# Machine-learning estimates (not calculations)

CrAgGaC (space group P63mc) by ML-r2SCAN → total solar absorptance of an opaque surface 44.2 %
V2SiIn6 (space group C2/m) by ML-r2SCAN → total solar absorptance of an opaque surface 36.7 %